Estimates, from a fitted model

# ML-estimated bandgap [eV]; ML-estimated enthalpy of formation [eV atom⁻¹]
Sr<sub>0.2</sub>Pb<sub>0.8</sub>Se: 0.69, -0.83
PbGaN<sub>2</sub>Sb: 1.18, -0.02
CsAs0.04P0.96SrO4: 6.84, -2.97
Ba4AlAgS6: 3.05, -1.94
Be0.3Cu0.7O: 1.48, -1.42
Si<sub>0.068</sub>Ge<sub>0.916</sub>Sn<sub>0.0128</sub>Sb<sub>0.0032</sub>: 0.70, -0.01
SrHo<sub>4</sub>CoSO<sub>7</sub>: 2.39, -3.30
K<sub>2</sub>RuO<sub>3</sub>: 0.68, -1.53